Values estimated by a neural network for real and hypothetical materials.

| Compound | Method | Remark | Material density [g/cc] |
|---|---|---|---|
| Se$_{38}$Ge$_{37}$Te$_{25}$ glass | ML-r²SCAN+rVV10 | a learned potential made the glass | 4.79 |
| glassy Cu$_{67}$B$_{22}$Si$_{11}$ | ML-DFT (r2SCAN) | a learned potential made the glass | 7.36 |